A machine-learned model estimated all of the following values to approximate the stated functional; they are not calculations or measurements. Some random noise has been added.

The ML-r2SCAN data give the relaxed separation work (lower of the values for leaving the impurity on the film or on the substrate) for the In(101)/ZnO(11-20) (wurtzite structure) interface with a sheet density of 1.2e15 H atoms per cm² (remark: not checked against measurements) as 0.15 J/m².
According to ML-HSE06, the association energy (energy released on pairing, with all species neutral) for a pair of adjacent defects in germanium comprising substitutional O and substitutional Mn on the Ge site equals about 1.82 eV.
Question: For Si occupying one O site and one vanadium atom in place of a host Sn atom in adjacent positions in the rutile SnO2 lattice, what is the pairing energy (isolated neutral defects minus neutral pair, positive if bound) in ML-HSE06? Answer: about 1.5 eV.
Entry for the Ca5Ge3 (relaxed from COD 1525750)/Si(001) heterointerface hosting Ge on the Si sublattice (remark: an idealized interface): ML-r2SCAN best-site segregation energy (interface minus semiconductor interior) = about 0.2 eV.
The work of separation that ML-r2SCAN+rVV10 assigns to the interface between TiN(001) and NiSi2(110) (fluorite structure) containing B at an areal density of 12.2 nm^-2 (remark: this method has passed no lab check, and failed one on pairs that react) is 2.0 J/m2.
System: the Ni3Ge (Cu3Au type)/Si(111) heterointerface hosting an extra Sc atom between lattice sites (remark: an idealized interface); functional: ML-r2SCAN; best-site segregation energy: -2.2 eV.
Checked the ML-HSE06 neutral-pair binding energy (positive when the pair is more stable than its separate neutral parts) for a defect pair in SiGe (F-43m) with substitutional Se on the Si site next to interstitial Pd and got about 0.8 eV.
Our ML-HSE06 estimate of the pair binding energy for silicon containing Ti at an interstitial site and P on a host lattice site as nearest neighbours (remark: all defects neutral) is about 0.6 eV.
For a system consisting of the Pt interstitial as a nearest neighbour of the Sc_Zn substitutional defect in ZnO (P63mc), the ML-HSE06 neutral-state binding energy is 0.84 eV.
At the ML-HSE06 level, the pairing energy (isolated neutral defects minus neutral pair, positive if bound) for the 1NN complex of the C_i defect with one W atom in an interstitial position in SiGe is 1.40 eV.
When an interface holding O at a dose of 1.3e15 cm^-2 between Cu(111) and rock salt-type LiF(110) (remark: not checked against measurements) is treated with ML-r2SCAN, the relaxed film-substrate work of separation is 0.7 J/m².
With the ML-HSE06 functional, the total binding energy (neutral cluster relative to all its separate neutral parts, positive if bound) for a monovacancy with one Te and two In substituted in its first shell in Si (Fd-3m) works out to 6.3 eV.
